As1 P1 Sb2 [R3m] was studied in ML-r²SCAN+rVV10 (remark: probably metallic, and in good metals electrons carry most of the heat), where its glass limit of κ_lat equals 0.461 W m-1 K-1.

Al1 Nb2 Re3 [P4/mmm] was studied in ML-r2SCAN (remark: probably metallic, and in good metals electrons carry most of the heat), where its glass limit of κ_lat equals 1.01 W m-1 K-1.

Ca6 Rb3 Rh1 [R-3m] was studied in ML-r2SCAN (remark: probably metallic, and in good metals electrons carry most of the heat), where its glass limit of κ_lat equals 0.263 W m-1 K-1.

Within ML-r2SCAN, PdNiZn2 [P4/mmm] (remark: probably metallic, and in good metals electrons carry most of the heat) is found to have a glass limit of κ_lat of 1.04 W m-1 K-1.

Within ML-r2SCAN, Ba8 Bi9 Cu3 Sr4 [P-3c1] is found to have a glass limit of κ_lat of 0.314 W m-1 K-1.

Within ML-r2SCAN, Cs1 H6 Mg3 Mn3 [Pm] (remark: probably metallic, and in good metals electrons carry most of the heat) is found to have a glass limit of κ_lat of 0.86 W m-1 K-1.

Hf4 Mn1 Sb2 [I4/mcm] was studied in ML-r2SCAN (remark: probably metallic, and in good metals electrons carry most of the heat), where its glass limit of κ_lat equals 0.599 W m-1 K-1.

Within ML-r2SCAN, CrPd2Ag [P4/mmm] (remark: probably metallic, and in good metals electrons carry most of the heat) is found to have a glass limit of κ_lat of 0.796 W m-1 K-1.

Mg1 N2 Zr1 [P4/mmm] was studied in ML-r2SCAN, where its glass limit of κ_lat equals 2.15 W m-1 K-1.

Ge1 Mg1 Se1 [Pca2₁] was studied in ML-r2SCAN, where its glass limit of κ_lat equals 0.626 W m-1 K-1.

Within ML-r2SCAN, O4 Ru3 [P2/c] (remark: probably metallic, and in good metals electrons carry most of the heat) is found to have a glass limit of κ_lat of 1.54 W m-1 K-1.

Al2 N4 V1 [Cmcm] was studied in ML-r2SCAN (remark: probably metallic, and in good metals electrons carry most of the heat), where its glass limit of κ_lat equals 2.69 W m-1 K-1.

Ge2 Mg2 Sc1 [C2/m] was studied in ML-r2SCAN (remark: probably metallic, and in good metals electrons carry most of the heat), where its glass limit of κ_lat equals 0.829 W m-1 K-1.

Hf2 O9 V2 [Cmce] was studied in ML-r2SCAN, where its glass limit of κ_lat equals 1.20 W m-1 K-1.

Within ML-r2SCAN, C1 Ga15 Ge4 La2 Sc2 [C2/m] (remark: probably metallic, and in good metals electrons carry most of the heat) is found to have a glass limit of κ_lat of 0.762 W m-1 K-1.

Hf20 Rh6 Ru9 Zn5 [C2/m] was studied in ML-r2SCAN (remark: probably metallic, and in good metals electrons carry most of the heat), where its glass limit of κ_lat equals 0.780 W m-1 K-1.

Bi2 La4 N2 Ni1 [C2/m] was studied in ML-r²SCAN+rVV10 (remark: probably metallic, and in good metals electrons carry most of the heat), where its glass limit of κ_lat equals 0.481 W m-1 K-1.

Within ML-r2SCAN, Co1 La1 Pd1 Si2 [I-4m2] (remark: probably metallic, and in good metals electrons carry most of the heat) is found to have a glass limit of κ_lat of 1.00 W m-1 K-1.

Cl1 In1 La2 S4 [C2/m] was studied in ML-r²SCAN+rVV10, where its glass limit of κ_lat equals 0.667 W m-1 K-1.

Ac1 H1 O6 S2 [Cmc2₁] was studied in ML-r²SCAN+rVV10, where its glass limit of κ_lat equals 0.707 W m-1 K-1.

Within ML-r2SCAN, Sc9Nb5Co6Re3Ge3 [R32] (remark: probably metallic, and in good metals electrons carry most of the heat) is found to have a glass limit of κ_lat of 0.95 W m-1 K-1.

Ag1 Ca1 Cl3 [P4/ncc] was studied in ML-r²SCAN+rVV10, where its glass limit of κ_lat equals 0.447 W m-1 K-1.

Within ML-r2SCAN, YMg4 [I4/m] (remark: probably metallic, and in good metals electrons carry most of the heat) is found to have a glass limit of κ_lat of 0.679 W m-1 K-1.

AcTaS2O2 [C2/m] was studied in ML-r²SCAN+rVV10, where its glass limit of κ_lat equals 0.685 W m-1 K-1.